Estimates, from a fitted model

Columns: ML-estimated elastic constant C12 [GPa]; ML-estimated formation enthalpy [eV/atom]; ML-estimated thermal conductivity k [W m⁻¹ K⁻¹]; ML-estimated Young's modulus [gigapascals]; ML-estimated melting temperature [kelvin]
TiSiO4: 88 -3.2 6.1 240 1677
Mo$_{5}$GeP$_{2}$: 173 -0.41 13.6 300 2001
MnPtMo: 152 -0.31 20.1 260 1929
V$_{4}$Zn$_{8}$Ir$_{3}$O$_{24}$: 85 -1.8 2.65 100 1359
barium bromochloride: 19.2 -2.8 1.05 36 1115
Y$_{3}$Co$_{14}$Nb$_{4}$: 125 -0.23 12.5 180 1621
Rb$_{1.3}$Ag$_{0.7}$O: 16.4 -1.0 1.03 27 844
Eu2CdGe2S6O: 33.8 -1.4 1.22 57 1289
Ba$_{0.75}$Sr$_{0.25}$MnO$_{3}$: 75 -2.6 2.19 140 1764
K$_{3}$RbNdBr$_{7}$: 8.7 -2.1 0.52 18 892
Mg5FeV3O14: 77 -2.7 3.54 150 1563
SmTlRh$_{2}$: 97 -0.56 27.3 110 1574
YAg0.99In0.01: 54 -0.28 32.3 79 1422
K6GaF9: 17.2 -3.1 1.86 39 1040
HoTa$_{3}$: 84 0.02 11.7 110 2148
Mn4CeF8 [I4/mmm]: 58 -3.0 1.83 76 1312
RhFe$_{3}$ [Pm$\bar{3}$m, cubic]: 144 -0.08 43.5 170 1638
KNaCF$_{3}$: 18.2 -2.3 1.40 34 709
Rb$_{5}$Al$_{3}$F$_{14}$: 16.6 -3.6 1.86 41 960
K3V5S14: 15.7 -1.0 1.59 32 999
samarium digermanate: 88 -2.9 2.56 150 1765
ZrNbMo: 126 -0.11 26.0 130 2186
thallium tribromide: 9.9 -0.58 0.433 15 427
KCsCl$_{2}$: 7.9 -2.3 1.38 22 924